Neural-network predictions for known or invented materials.

We ran ML-r2SCAN+rVV10 on TiTe2/1L-GaSe and found that its unrelaxed work of separation is 0.25 J/m².
When the (001) surface of CeScPb [Pnma] is calculated with ML-r2SCAN, the work function is 2.89 eV.
We ran ML-r2SCAN on In6 Pd2 Pt3 Zn1 [P4/mmm] and found that its shear modulus is 29.4 GPa.
We ran ML-r2SCAN+rVV10 on the (10-12) surface of Tl [P-62m] and found that its work function is 3.66 eV.